Values estimated by a neural network for possibly hypothetical materials:

With ML-r2SCAN+rVV10, we obtain for GaSnSe2 (No. 140) an intraband plasma frequency of 3.56 eV.
With ML-r2SCAN+rVV10, we obtain for bilayer SeP (remark: this method failed a lab check) a W_sep of 0.264 J/m².